Surrogate-model predictions

| Crystal | Symmetry | System | Theory | Remark | Result |
|---|---|---|---|---|---|
| corundum (Al2O3) | - | vacancy–vacancy complex (V_Al–V_Al) | ML-predicted HSE06 | shallow levels aren't counted | charge-state transition level (-/0) under the CBM 6.51 eV |
| ZB GaAs | - | Zr–Cu complex (Zr_Ga–Cu_Ga) | ML-estimated HSE06 | shallow levels aren't counted | charge-state transition level (-/0) under the CBM 1.12 eV |
| m-ZrO2 | - | Cr–Sr complex (Cr_i–Sr_Zr) | ML-estimated HSE06 | shallow levels aren't counted | charge-state transition level (0/+) under the CBM 2.81 eV |
| wurtzite BeO | #186 | Li–Cr complex (Li_i–Cr_i) | estimated HSE06 | shallow levels aren't counted | charge-state transition level (0/+) under the CBM 2.41 eV |
| HfO2 | Pca21 | interstitial Co next to interstitial Cu | ML-HSE06 | shallow levels aren't counted | charge-state transition level (4+/5+) under the CBM 4.88 eV |
| rhombohedral perovskite LaAlO3 | - | Si–Be complex (Si_O–Be_Al) | estimated HSE06 | shallow levels aren't counted | charge-state transition level (3+/5+) under the CBM 3.17 eV |
| bixbyite In2O3 | Ia-3 | K on In's site next to Mg on In's site | ML-predicted HSE06 | shallow levels aren't counted | charge-state transition level (2-/-) under the CBM 1.02 eV |
| zircon-type ZrSiO4 | - | vacancy–W complex (V_Si–W_Si) | ML-predicted HSE06 | shallow levels aren't counted | charge-state transition level (3-/2-) under the CBM 1.68 eV |
| InGaZnO4 | #10 | H–W complex (H_i–W_Zn), ordered alloy structure | estimated HSE06 | shallow levels aren't counted | charge-state transition level (2+/3+) under the CBM 0.59 eV |
| alpha-quartz SiO2 | #154 | vacancy–Te complex (V_O–Te_O) | estimated HSE06 | shallow levels aren't counted | charge-state transition level (0/2+) under the CBM 4.95 eV |
| rutile SnO2 | - | Sc–Fe complex (Sc_Sn–Fe_Sn) | ML-HSE06 | shallow levels aren't counted | charge-state transition level (-/0) under the CBM 1.32 eV |
| 4H-SiC | #186 | Fe–Al complex (Fe_i–Al_Si) | ML-predicted HSE06 | shallow levels aren't counted | charge-state transition level (0/+) under the CBM 2.18 eV |
| Ge-I | - | Co–Pt complex (Co_i–Pt_Ge) | ML-predicted HSE06 | shallow levels aren't counted | charge-state transition level (-/0) under the CBM 0.24 eV |
| hexagonal La2O3 | P-3m1 | B on La's site next to Re on La's site | surrogate HSE06 | shallow levels aren't counted | charge-state transition level (2-/-) under the CBM 0.84 eV |
| MgO | Fm-3m | Al on Mg's site next to Zn on Mg's site | ML-estimated HSE06 | shallow levels aren't counted | charge-state transition level (+/2+) under the CBM 5.95 eV |
| HfSiO4 | I41/amd | Ag on Hf's site next to interstitial Ni | estimated HSE06 | shallow levels aren't counted | charge-state transition level (2-/-) under the CBM 3.52 eV |